ML-DFT-r2SCAN predicts that Ba8Al4Zn16In9Sn3 [Cmcm, No. 63] (remark: probably metallic, and in good metals electrons carry most of the heat) has a lower limit of lattice thermal conductivity of 0.52 W/(m K).
ML-r²SCAN+U gives Sr2LiTaFeGeO10 [I4/mmm, No. 139] a lower limit of lattice thermal conductivity of 1.5 W/(m K).
ML-DFT-r2SCAN predicts that ordered Sr0.5Ba0.5MoO4 [R-3, No. 148] has a lower limit of lattice thermal conductivity of 0.67 W/(m K).
ML-r²SCAN+rVV10 gives LaSm2InO [Pm-3m] (remark: probably metallic, and in good metals electrons carry most of the heat) a lower limit of lattice thermal conductivity of 0.61 W/(m K).
ML-DFT-r2SCAN predicts that BaMg2GeGa [I4mm, No. 107] (remark: probably metallic, and in good metals electrons carry most of the heat) has a lower limit of lattice thermal conductivity of 0.68 W/(m K).
ML-DFT-r2SCAN predicts that Ti2VBi [P4_2/mmc, No. 131] (remark: probably metallic, and in good metals electrons carry most of the heat) has a lower limit of lattice thermal conductivity of 0.76 W/(m K).
ML-DFT-r2SCAN gives Ti2Be17 [R-3m] (remark: probably metallic, and in good metals electrons carry most of the heat) a lower limit of lattice thermal conductivity of 3.1 W/(m K).
ML-r²SCAN+U gives Ca2MnAsO6 [P2_1/m, No. 11] a lower limit of lattice thermal conductivity of 1.9 W/(m K).
ML-DFT-r2SCAN gives CaFe4Ni3RuPt18 [P2_1/c, No. 14] (remark: probably metallic, and in good metals electrons carry most of the heat) a lower limit of lattice thermal conductivity of 0.82 W/(m K).
ML-DFT-r2SCAN predicts that Mg2NiZn3 [R-3m] (remark: probably metallic, and in good metals electrons carry most of the heat) has a lower limit of lattice thermal conductivity of 1.1 W/(m K).
ML-r²SCAN+rVV10 gives Cs5ThGa2NiSe8 [P3m1] a lower limit of lattice thermal conductivity of 0.32 W/(m K).
ML-DFT-r2SCAN gives TiIrPt2 [P4/mmm, No. 123] (remark: probably metallic, and in good metals electrons carry most of the heat) a lower limit of lattice thermal conductivity of 1.0 W/(m K).
ML-DFT-r2SCAN gives La9Tl12GeCl6 [P2_1/m, No. 11] (remark: probably metallic, and in good metals electrons carry most of the heat) a lower limit of lattice thermal conductivity of 0.34 W/(m K).
ML-DFT-r2SCAN predicts that Zn5Al4 [C2/m, No. 12] (remark: probably metallic, and in good metals electrons carry most of the heat) has a lower limit of lattice thermal conductivity of 0.9 W/(m K).
ML-DFT-r2SCAN gives V2MnSi [Ama2, No. 40] (remark: probably metallic, and in good metals electrons carry most of the heat) a lower limit of lattice thermal conductivity of 1.7 W/(m K).
ML-DFT-r2SCAN gives ZrCuIn [F-43m, No. 216] a lower limit of lattice thermal conductivity of 0.83 W/(m K).
ML-r²SCAN+rVV10 predicts that Ti6H8SrN3O2 [P21] (remark: probably metallic, and in good metals electrons carry most of the heat) has a lower limit of lattice thermal conductivity of 2.0 W/(m K).
ML-DFT-r2SCAN gives Ba2BSi3 [Fmmm, No. 69] (remark: probably metallic, and in good metals electrons carry most of the heat) a lower limit of lattice thermal conductivity of 0.80 W/(m K).
ML-DFT-r2SCAN predicts that CaRu2SiAs [I4mm] (remark: probably metallic, and in good metals electrons carry most of the heat) has a lower limit of lattice thermal conductivity of 1.0 W/(m K).
ML-DFT-r2SCAN predicts that Pd5GaAs [P4/mmm, No. 123] (remark: probably metallic, and in good metals electrons carry most of the heat) has a lower limit of lattice thermal conductivity of 0.9 W/(m K).
ML-DFT-r2SCAN predicts that Cu2GaC [P6_3/mmc, No. 194] (remark: probably metallic, and in good metals electrons carry most of the heat) has a lower limit of lattice thermal conductivity of 1.2 W/(m K).
ML-DFT-r2SCAN gives CaIn5Cu3Si3S16 [P1, No. 1] a lower limit of lattice thermal conductivity of 0.64 W/(m K).
ML-r²SCAN+rVV10 predicts that Ca2PtRuB2 [P-4m2, No. 115] (remark: probably metallic, and in good metals electrons carry most of the heat) has a lower limit of lattice thermal conductivity of 0.79 W/(m K).
ML-DFT-r2SCAN gives Fe2CoRu [Cmcm, No. 63] (remark: probably metallic, and in good metals electrons carry most of the heat) a lower limit of lattice thermal conductivity of 1.3 W/(m K).